Estimates, from a fitted model

For each compound: ML-estimated bulk modulus [GPa]; ML-estimated highest zone-centre phonon frequency [wavenumbers]; ML-estimated formation enthalpy [eV per atom]
AsF3 9 690 -2.19
Gd0.85Pr0.15CuS2.968 74 390 -1.33
Hf6Pd2.9Ga4.1 140 240 -0.66
LiCl0.8I0.2 28 230 -1.95
CCs 15 1700 -0.02
F2 4.0 1100 -0.22
O19P5Pd2Tb3 76 1200 -2.75
Ag2FSe3 34 300 -0.40
Cl6Cr 10 510 -0.71
Gd1.98Eu0.02O3 130 590 -3.79
Nb0.26Mo0.74 240 270 -0.10
B5Sc2 180 900 -0.87
HfC0.9186N0.0484 250 560 -1.12
CaGe3Te4 39 180 -0.51
CrIO 30 590 -1.49
Mn0.3Fe0.7ZnAu2 130 200 -0.15